About these data: all values are estimated by a machine-learned model of the named method and are neither calculated nor measured. Some random noise has been added.

Modelling a vacancy whose nearest neighbours include one Sn in Si (Fd-3m) with an extra C atom between lattice sites attached with estimated HSE06, one finds that the interstitial binding energy (relative to the existing neutral cluster and a distant neutral interstitial, positive if bound) is 5.2 eV.
For reference, the estimated HSE06 binding energy (cost of moving the two defects far apart, all species neutral) for Mn occupying one Si site immediately neighbouring the Si vacancy in silicon is 1.9 eV.
According to estimated HSE06, the defect-pair binding energy (all species neutral, positive for attraction) for substitutional Br on the O site in the first coordination shell of Re on the Zr sublattice in zircon, ZrSiO4 equals 4.4 eV.
With the estimated r2SCAN+rVV10 functional, the film-substrate work of separation (including relaxation, with the impurity remaining on the surface where it is more stable) for the Pd(001)/baddeleyite-type HfO2(111) junction incorporating N impurities at 9.2e14 cm⁻² (remark: this method failed a lab check: a work of adhesion's change between two substrates) works out to 0.5 J/m2.
Density functional theory with estimated r2SCAN puts the solute segregation energy (energy with the dopant at its preferred interface site less that with it in the semiconductor) for the Mo_i defect at the buried interface of Hf2Ga3-covered Ge(111) (remark: an idealized interface) at -2.8 eV.
For a layer of Cr(110) on a substrate of LiCl(001) (rock salt structure) with 7.8 atoms of Zr per square nanometre sandwiched between them (remark: this method failed a lab check: a work of adhesion's change between two substrates), estimated r2SCAN+rVV10 gives the relaxed work of adhesion as 0.80 J/m².
Our estimated HSE06 estimate of the binding energy (energy released when two neutral defects form a neutral pair) for the 1NN complex of one Au atom in place of a host Hf atom with F on the O sublattice in HfO2 (P21/c) is about 4.9 eV.
The predicted energy of segregation (dopant at the optimal interface site minus dopant in the semiconductor) for a single B interstitial at the junction of CaGe (CrB type) and Si(001) (remark: an idealized interface), using estimated r2SCAN, is -2.47 eV.
Applied to the 1NN complex of a single B atom replacing Ge with Cu occupying one Si site in SiGe, ordered as zinc blende (the real alloy is random), estimated HSE06 gives the pair dissociation energy (energy needed to split the neutral pair into isolated neutral defects) as about 0.08 eV.
[estimated HSE06] The defect binding energy (pair and separate parts all uncharged, positive means bound) for the Na_i defect and a vacancy on neighbouring sites in Si (Fd-3m) is about 2.1 eV.
Question: For Hf at an interstitial site at the Cd/Si(001) interface (remark: an idealized interface), what is the segregation energy (minimum dopant energy over interface sites minus its energy within the semiconductor) in estimated r2SCAN? Answer: -1.7 eV.
System: the C-on-Ge substitution next to Al substituting for Ge in germanium; functional: estimated HSE06; binding energy (neutral pair relative to its separate neutral parts, positive if bound): about 0.85 eV.
For the ScNi/Si(001) interface with one Mg atom in place of a host Si atom (remark: an idealized interface), estimated r2SCAN gives the segregation energy (energy change on moving the dopant from inside the semiconductor to its most stable interface site) as about -3.86 eV.
